Ti2ScSi (titanium scandium silicide) (space group Cmcm, orthorhombic) by ML-DFT (r2SCAN) -> resistivity at 300 K 73 μΩ cm
Cd4OS3 (space group Pmn21, orthorhombic), Li_Cd center by ML-hybrid DFT (HSE06) (remark: further charges may be stable) -> transition level above valence band (+1/0) 0.33 eV
CaF2 (111)/BaPdS2 (110) heterointerface by ML-r2SCAN+rVV10 with HSE06 band edges -> valence offset (film less substrate) -5.47 eV
ordered Al1.25In3.75AgSe8(110) surface (space group F-43m, cubic), from the bulk band edges by ML-DFT (r2SCAN) -> ionization potential 5.90 eV